Surrogate-model predictions

We ran ML-r2SCAN+rVV10 on the cubic TmTl (110)/tetragonal In (101) interface and found that its work of separation is 1.5 J/m2.